Estimates, from a fitted model

# ML-estimated elastic modulus [GPa]; ML-estimated Debye temperature [K]
Nb4.19Co8.81 | 293 460
Fe2ZnC [P63/mmc] | 194 440
Ba6CaZn2P6 | 58 240
Ce5Si3 | 74 220
Ti3Al0.7In0.4C1.8 | 276 660
TiC0.9405N0.0495 | 471 940
Hf0.64Ta0.36B2 | 556 670
Zr1.6Cr1.4 | 97 300
Sc0.35Yb1.65Si2O7 | 192 510
HfLu2 | 83 190
SmSb2C2 | 79 240
Zr0.9Fe0.1N0.935 [Fm-3m] | 352 550
TiV2 | 82 290
Sr2GeC | 66 260
ZnGdCu2Bi2 | 80 210
SnMo2C | 202 340